Compound  Theory  Remark  Result
β-(In0.125Ga0.875)2O3–β-Al0.5In0.5GaO3 heterointerface, pseudomorphic on β-Al0.25In0.25Ga1.5O3(010)  an ML model of a dielectric-dependent hybrid+SOC  this method failed a lab check  valence band discontinuity ΔEv (positive if higher in β-In0.25Ga1.75O3) -0.2 eV
PbHfO3–Ba0.5Sr0.5ZrO3 heterointerface, pseudomorphic on PbZrO3(001)  an ML model of a dielectric-dependent hybrid+SOC  this method failed a lab check  valence band discontinuity ΔEv (positive if higher in PbHfO3) 1.2 eV
KTaO3–K0.5Ag0.5Nb0.75Sb0.25O3 heterointerface, pseudomorphic on SrZr0.25Ti0.75O3(001)  an ML model of a dielectric-dependent hybrid+SOC  this method failed a lab check  valence band discontinuity ΔEv (positive if higher in KTaO3) -0.3 eV
PbZrO3/PbZr0.5Ti0.5O3 on SrSnO3(001)  an ML model of a dielectric-dependent hybrid+SOC  this method failed a lab check  valence band discontinuity ΔEv (positive if higher in PbZrO3) 0.0 eV
β-Al1.25In0.25Ga0.5O3/β-AlIn0.5Ga0.5O3 on β-Ga2O3(010)  an ML model of a dielectric-dependent hybrid+SOC  this method failed a lab check  valence band discontinuity ΔEv (positive if higher in β-Al1.25In0.25Ga0.5O3) -0.1 eV
LaAlO3/SrGeO3 on SrTiO3(001)  an ML model of a dielectric-dependent hybrid+SOC  this method failed a lab check  valence band discontinuity ΔEv (positive if higher in LaAlO3) 0.0 eV
NaSbO3–Ca0.5Pb0.5SnO3 heterointerface, pseudomorphic on KTaO3(001)  an ML model of a dielectric-dependent hybrid+SOC  this method failed a lab check  valence band discontinuity ΔEv (positive if higher in NaSbO3) -1.3 eV
β-Al0.5In0.25Ga1.25O3/β-AlIn0.5Ga0.5O3 on β-AlIn0.5Ga0.5O3(010)  an ML model of a dielectric-dependent hybrid+SOC  this method failed a lab check  valence band discontinuity ΔEv (positive if higher in β-Al0.5In0.25Ga1.25O3) 0.2 eV
β-Al0.25In0.5Ga1.25O3–β-AlGaO3 heterointerface, pseudomorphic on β-Al0.5Ga1.5O3(010)  an ML model of a dielectric-dependent hybrid+SOC  this method failed a lab check  valence band discontinuity ΔEv (positive if higher in β-Al0.25In0.5Ga1.25O3) 0.2 eV
CaHfO3–K0.5Na0.5NbO3 heterointerface, pseudomorphic on SrTiO3(001)  an ML model of a dielectric-dependent hybrid+SOC  this method failed a lab check  valence band discontinuity ΔEv (positive if higher in CaHfO3) -0.3 eV
β-Ga2O3–β-AlGaO3 heterointerface, pseudomorphic on β-Al0.5In0.25Ga1.25O3(−201)  an ML model of a dielectric-dependent hybrid+SOC  this method failed a lab check  valence band discontinuity ΔEv (positive if higher in β-Ga2O3) 0.2 eV
PbTiO3–CaTiO3 heterointerface, pseudomorphic on Ba0.5Sr0.5TiO3(001)  an ML model of a dielectric-dependent hybrid+SOC  this method failed a lab check  valence band discontinuity ΔEv (positive if higher in PbTiO3) 1.1 eV
SrTiO3–Ba0.5Sr0.5GeO3 heterointerface, pseudomorphic on K0.5Na0.5NbO3(001)  an ML model of a dielectric-dependent hybrid+SOC  this method failed a lab check  valence band discontinuity ΔEv (positive if higher in SrTiO3) 0.0 eV
Ba0.5Sr0.5Zr0.25Hf0.75O3–BaSnO3 heterointerface, pseudomorphic on KTaO3(001)  an ML model of a dielectric-dependent hybrid+SOC  this method failed a lab check  valence band discontinuity ΔEv (positive if higher in Ba0.5Sr0.5Zr0.25Hf0.75O3) 0.2 eV
LaGa0.25Sc0.75O3/LaIn0.25Lu0.75O3 on SrTiO3(001)  an ML model of a dielectric-dependent hybrid+SOC  this method failed a lab check  valence band discontinuity ΔEv (positive if higher in LaGa0.25Sc0.75O3) -0.4 eV
β-Al1.25In0.25Ga0.5O3/β-AlIn0.25Ga0.75O3 on β-Al0.5Ga1.5O3(001)  an ML model of a dielectric-dependent hybrid+SOC  this method failed a lab check  valence band discontinuity ΔEv (positive if higher in β-Al1.25In0.25Ga0.5O3) -0.1 eV
PbZrO3–Ba0.5Sr0.5TiO3 heterointerface, pseudomorphic on BaSn0.5Ge0.5O3(001)  an ML model of a dielectric-dependent hybrid+SOC  this method failed a lab check  valence band discontinuity ΔEv (positive if higher in PbZrO3) 0.6 eV
NaTaO3–KTaO3 heterointerface, pseudomorphic on NaSbO3(001)  an ML model of a dielectric-dependent hybrid+SOC  this method failed a lab check  valence band discontinuity ΔEv (positive if higher in NaTaO3) -0.1 eV
β-AlGaO3–β-(Al0.75Ga0.25)2O3 heterointerface, pseudomorphic on β-Ga2O3(−201)  an ML model of a dielectric-dependent hybrid+SOC  this method failed a lab check  valence band discontinuity ΔEv (positive if higher in β-AlGaO3) 0.2 eV
Ba0.5Ca0.5Sn0.25Ge0.75O3–SrZrO3 heterointerface, pseudomorphic on BiAlO3(001)  an ML model of a dielectric-dependent hybrid+SOC  this method failed a lab check  valence band discontinuity ΔEv (positive if higher in Ba0.5Ca0.5Sn0.25Ge0.75O3) 0.0 eV
AgNbO3/PbTiO3 on PbHf0.75Sn0.25O3(001)  an ML model of a dielectric-dependent hybrid+SOC  this method failed a lab check  valence band discontinuity ΔEv (positive if higher in AgNbO3) -0.2 eV
Sr0.5Pb0.5SnO3–YLuO3 heterointerface, pseudomorphic on SrTiO3(001)  an ML model of a dielectric-dependent hybrid+SOC  this method failed a lab check  valence band discontinuity ΔEv (positive if higher in Sr0.5Pb0.5SnO3) 0.0 eV
PbHfO3–BaTiO3 heterointerface, pseudomorphic on PbHf0.25Sn0.75O3(001)  an ML model of a dielectric-dependent hybrid+SOC  this method failed a lab check  valence band discontinuity ΔEv (positive if higher in PbHfO3) 0.5 eV
β-Al0.75In0.25GaO3/β-Al0.5In0.25Ga1.25O3 on β-Al0.25Ga1.75O3(001)  an ML model of a dielectric-dependent hybrid+SOC  this method failed a lab check  valence band discontinuity ΔEv (positive if higher in β-Al0.75In0.25GaO3) -0.1 eV
BiAlO3–SrSnO3 heterointerface, pseudomorphic on PbSn0.75Ti0.25O3(001)  an ML model of a dielectric-dependent hybrid+SOC  this method failed a lab check  valence band discontinuity ΔEv (positive if higher in BiAlO3) 1.2 eV
SrTiO3–SrZr0.25Ti0.75O3 heterointerface, pseudomorphic on KTaO3(001)  an ML model of a dielectric-dependent hybrid+SOC  this method failed a lab check  valence band discontinuity ΔEv (positive if higher in SrTiO3) 0.3 eV
K0.5Ag0.5NbO3–PbHfO3 heterointerface, pseudomorphic on SrTiO3(001)  an ML model of a dielectric-dependent hybrid+SOC  this method failed a lab check  valence band discontinuity ΔEv (positive if higher in K0.5Ag0.5NbO3) -0.4 eV
β-AlGaO3–β-Al0.5In0.5GaO3 heterointerface, pseudomorphic on β-Al0.75In0.5Ga0.75O3(010)  an ML model of a dielectric-dependent hybrid+SOC  this method failed a lab check  valence band discontinuity ΔEv (positive if higher in β-AlGaO3) -0.2 eV
β-Al0.25In0.25Ga1.5O3/β-AlGaO3 on β-In0.25Ga1.75O3(010)  an ML model of a dielectric-dependent hybrid+SOC  this method failed a lab check  valence band discontinuity ΔEv (positive if higher in β-Al0.25In0.25Ga1.5O3) 0.0 eV
LaScO3–AgSbO3 heterointerface, pseudomorphic on SrZr0.25Hf0.75O3(001)  an ML model of a dielectric-dependent hybrid+SOC  this method failed a lab check  valence band discontinuity ΔEv (positive if higher in LaScO3) -0.7 eV
K0.5Na0.5TaO3–La0.5Y0.5LuO3 heterointerface, pseudomorphic on K0.5Ag0.5TaO3(001)  an ML model of a dielectric-dependent hybrid+SOC  this method failed a lab check  valence band discontinuity ΔEv (positive if higher in K0.5Na0.5TaO3) -0.6 eV
KTa0.75Sb0.25O3–PbSnO3 heterointerface, pseudomorphic on SrHf0.25Ti0.75O3(001)  an ML model of a dielectric-dependent hybrid+SOC  this method failed a lab check  valence band discontinuity ΔEv (positive if higher in KTa0.75Sb0.25O3) -0.9 eV